Machine-learning estimates (not calculations):

Calculations on Ca2La2Co [P4/mmm] with ML-PBEsol yield a bulk resistivity at room temperature of 58 μΩ cm.
With ML-r²SCAN, we obtain for CsSm3Y2Th2Te8 [Pmn21] a bulk resistivity at room temperature of 72 μΩ cm.
Calculations on BaCaY5Te6W [P-3m1] with ML-r²SCAN yield a bulk resistivity at room temperature of 87 μΩ cm.
With ML-r²SCAN, we obtain for Hf3C2 [P-3m1] a bulk resistivity at room temperature of 24 μΩ cm.
Calculations on Sr3Al3Si2 [Cmcm] with ML-r²SCAN yield a bulk resistivity at room temperature of 66 μΩ cm.
With ML-PBEsol with spin–orbit coupling, we obtain for Lu2Pt [Pnma] a bulk resistivity at room temperature of 86 μΩ cm.
Calculations on Fe7H [P4/mmm] with ML-PBEsol yield a bulk resistivity at room temperature of 18 μΩ cm.
With ML-r²SCAN, we obtain for Al2Ga3Co3Ni22O37 [Fd-3m] a bulk resistivity at room temperature of 51 μΩ cm.
With ML-r²SCAN, we obtain for LaMg4Cu [P-62m] a bulk resistivity at room temperature of 41 μΩ cm.
Calculations on BaAuSi3 [I4mm] with ML-PBEsol with spin–orbit coupling yield a bulk resistivity at room temperature of 22 μΩ cm.
Calculations on SrCa3Ni2P2 [P-62m] with ML-r²SCAN yield a bulk resistivity at room temperature of 44 μΩ cm.
With ML-r²SCAN, we obtain for SrMgSi3 [C2] a bulk resistivity at room temperature of 55 μΩ cm.
Calculations on Ca3MgSr3 [C2/m] with ML-r²SCAN yield a bulk resistivity at room temperature of 32 μΩ cm.
Calculations on Mg2Pd3Au [Pnma] with ML-r²SCAN yield a bulk resistivity at room temperature of 6 μΩ cm.
With ML-r²SCAN, we obtain for Ti12CN5 [I4mm] a bulk resistivity at room temperature of 39 μΩ cm.
With ML-r²SCAN, we obtain for Li4B4Zn [R-3m] a bulk resistivity at room temperature of 15 μΩ cm.